Estimates, from a fitted model

# ML-estimated fundamental band gap [eV]; ML-estimated room-temperature thermal conductivity [W/(m K)]
Mg2 P2 Sr1 = 2.09 6.9
Ga1.2Ag0.8Se2.5 = 1.90 0.91
Cl6 Fe1 Li1 Rb2 = 2.28 1.11
As1 Gd1 Ge1 O1 = 0.94 2.81
Ta2Pd0.95Ni0.05S6 = 0.76 12.5
Co2 Na12 Se18 Si5 = 2.08 0.91
ZrGeSe0.8S3.2 = 1.85 1.89
As1 Na2 Nb1 O6 = 3.78 2.43
Ag2 As3 Na3 S15 Si4 = 2.47 0.71
Gd1 In3 Se6 = 1.06 0.76
Bi1 Li1 O6 Si2 = 4.23 2.00
molybdenum dinitride = 1.54 56
GdAl2.97Sc0.03B4O12 = 7.02 7.0
Ag2MgSiTe4 = 1.77 0.59
Re0.4Ru0.6O2 = 0.50 18.6
C1 K2 O9 Si3 = 7.26 1.92
EuHfN2 = 1.17 8.1
Rb3 Sb1 Se4 [Pnma] = 2.11 0.63
As1 Co1 O1 = 0.94 10.6
KGeAsS5 = 2.45 1.23
Bi1 Cl6 K1 Rb2 = 3.28 0.51
Sr0.97Eu0.03Al2S4 = 4.74 1.93
Ag2 Pd1 S2 = 0.66 0.67
Er1 Rb1 Te2 = 2.41 1.59